Properties predicted by machine learning for real and hypothetical materials (not calculations)

- Cs2Sn(NH2)6 (No. 147): ML-HSE predicted E_gap 3.9 eV